Learned estimates of DFT results for known or invented materials (not calculations)

PbTiO3/YLuO3 on LSAT(001)
functional: an ML model of a dielectric-dependent hybrid with spin–orbit coupling
remark: this method failed a lab check
valence-band edge of PbTiO₃ above that of YLuO₃: 0.73 eV